Machine-learning estimates, not calculations

monoclinic HfO2, interstitially diffusing B with charge -1 by ML-estimated r2SCAN → energy barrier for diffusion (excluding formation) 1.73 eV
4H-SiC, Si on C's site next to interstitial Co by surrogate HSE06 (remark: shallow levels aren't counted) → E_C − ε(+1/0) 0.56 eV
α-Al2O3, La on the Al sublattice with the K interstitial as its nearest neighbour by ML-predicted HSE06 (remark: shallow levels aren't counted) → energy of the +1/-1 transition above the valence band top 7.52 eV